Estimates for ideal, clean interfaces

estimated r2SCAN+rVV10 predicts that spinel ZnRh2O4(111) with a hexagonal MoTe2(0001) overlayer has a work of separation of 1.05 J/m2. estimated r2SCAN+rVV10 gives wurtzite CuI(11-20) with a Ruddlesden-Popper Ba2ZrS4(001) overlayer a work of separation of 0.71 J/m2. estimated r2SCAN+rVV10 gives cubic ScPtSb(100) with a fcc Au(100) overlayer (remark: this method failed a lab check: work of separation) a work of separation of 2.25 J/m2. estimated r2SCAN+rVV10 predicts that L12 VRh3(110) with a fcc Cu(110) overlayer has a work of separation of 3.96 J/m2. estimated r2SCAN+rVV10 gives Ru(0001) on ZrO2-ended BaZrO3(001) (cubic perovskite structure) (remark: this method failed a lab check: a work of adhesion's change between two substrates) a work of separation of 1.43 J/m2. estimated r2SCAN+rVV10 predicts that α-CdP2(100) with a fcc Co(111) overlayer (remark: this method failed a lab check: work of separation) has a work of separation of 1.65 J/m2. estimated r2SCAN+rVV10 gives orthorhombic LaYO3(110) with a hexagonal K3Sb(0001) overlayer a work of separation of 0.8 J/m2. estimated r2SCAN+rVV10 gives P4/mmm NbIr(101) on I-42d SiO2(101) (remark: this method failed a lab check: work of separation) a work of separation of 2.77 J/m2. estimated r2SCAN+rVV10 gives hexagonal Ru(0001) with a hexagonal Zn(0001) overlayer a work of separation of 3.98 J/m2. estimated r2SCAN+rVV10 predicts that orthorhombic Sr3As4(010) with an orthorhombic ThSe2(001) overlayer has a work of separation of 1 J/m2. estimated r2SCAN+rVV10 predicts that cubic SrSe(100) with a hexagonal Pr(0001) overlayer (remark: this method failed a lab check: work of separation) has a work of separation of 0.82 J/m2. estimated r2SCAN+rVV10 gives hexagonal Mo2GaC(0001) with a hexagonal Hf5Ge3(10-11) overlayer a work of separation of 4.17 J/m2. estimated r2SCAN+rVV10 predicts that orthorhombic Ag2BaSnS4(001) with an orthorhombic Mo2C(111) overlayer (remark: this method failed a lab check: work of separation) has a work of separation of 2.24 J/m2. estimated r2SCAN+rVV10 predicts that L10 NbIr(101) with a hexagonal Pd2Ge(11-21) overlayer has a work of separation of 3.59 J/m2. estimated r2SCAN+rVV10 gives cubic ZnS(110) with a hexagonal AlB2(0001) overlayer (remark: this method failed a lab check: work of separation) a work of separation of 0.62 J/m2. estimated r2SCAN+rVV10 gives orthorhombic MoO3(100) with a CsCl-type NdCd(100) overlayer (remark: this method failed a lab check: work of separation) a work of separation of 3.96 J/m2.